Properties predicted by machine learning for known or invented materials (not calculations):

Crystal, Space group, System, Method, Remark, Result
"GaP₀.₄₃₇₅As₀.₅₆₂₅/AlAs heterostructure, pseudomorphic on Al₀.₂₅Ga₀.₇₅As(001)", -, -, ML-HSE06 with spin–orbit coupling, this method failed a lab check, conduction band offset ΔEc (positive if lower in GaAs₀.₅₆₂₅P₀.₄₃₇₅) -0.16 eV
cubic NbC(100)/monoclinic HfZrO₄(001) [ferroelectric hafnia (100)] Schottky contact, -, -, ML-r2SCAN+rVV10 with HSE06 band edges, this method failed a lab check, Schottky barrier Φn 1.66 eV
cubic TiRu(111)/orthorhombic YF₃(010) Schottky contact, -, -, ML-r2SCAN+rVV10 with HSE06 band edges, this method failed a lab check, Schottky barrier Φn 3.10 eV
amorphous 27.7Al₂O₃·54ZnO·10.2Ta₂O₅·8Ga₂O₃, -, -, ML-r2SCAN+rVV10, a learned potential made the glass, volumetric mass density 5.20 g/cm3
SrCuAs, P63/mmc, -, ML-r2SCAN, -, estimated E_gap 0.14 eV
LaAuRuO4, Pmc21, -, ML-r2SCAN+U, -, bulk elastic modulus 123 GPa
bilayer CoSe2I, -, -, ML-r2SCAN+rVV10, this method failed a lab check, interfacial work of separation 0.352 J/m²
CdY₈, No. 69, -, ML-r2SCAN, -, unscreened plasma frequency 1.96 eV
Ag₂TeS₂, No. 12, (131) surface, ML-r2SCAN+rVV10, -, E_surf 0.35 J/m²
C₇H₇N₃O₂S, No. 11, T = 300 K, ML-r2SCAN+rVV10, -, lattice thermal conductivity without isotope scattering 1.51 W/m-K
a-Si₀.₉₅Mg₀.₀₅O₁.₅₆₇N₀.₂₅₅, -, -, ML-r2SCAN+rVV10, a learned potential made the glass, formation energy -2.64 eV per atom
InTiNi₂, No. 123, -, ML-r2SCAN, -, electrical resistivity at 300 K 36.6 μΩ·cm
SnHgCs₂S₄, No. 14, -, ML-r2SCAN+rVV10, without LO-TO splitting, top zone-centre optical mode 381 cm^-1
YCl₃, No. 109, "(211) surface, from the bulk band edges", ML-r2SCAN+rVV10, -, ionization potential (IP) 8.37 eV
Pm-3m LaPb3(111) on P42/mnm GeO2(100), -, -, ML-r2SCAN+rVV10 with HSE06 band edges, this method failed a lab check, Schottky barrier Φn -0.08 eV
single-layer HfS₂ on a TaC(100) electrode, -, -, ML-r2SCAN+rVV10 with HSE06 band edges, this method failed a lab check, Schottky barrier Φn 0.25 eV
a-SiO₂/a-HfO₂ heterostructure with a ternary oxide interlayer of 75 cation% Bi and 25 cation% Nb, -, -, ML-r2SCAN, a learned potential made the glass; this method failed a lab check; the HfO2 is largely crystalline, shift in threshold voltage -0.576 V
SrLi₄N₂, No. 141, (001) surface, ML-r2SCAN+rVV10, -, ionization potential (IP) 2.53 eV
a-Ga₂₀Ge₃₂Si₅Se₄₃, -, -, ML-r2SCAN+D3, a learned potential made the glass, estimated Eg excluding tail states 1.53 eV
FrClF₆, No. 163, -, ML-r2SCAN, -, mh 17.3 m₀
Ba₁₅O₁₄, No. 166, (01-15) surface, ML-r2SCAN, -, workfunction 2.31 eV
In₂Ho₅O₁₂, No. 12, (11-2) surface, ML-r2SCAN, -, E_surf 0.96 J/m²
HoPtCaSe₆, No. 163, -, ML-r2SCAN, without LO-TO splitting, top zone-centre optical mode 245 cm^-1
BaGa2Si2O8, P21/c, -, ML-r2SCAN, -, mh 18.5 m₀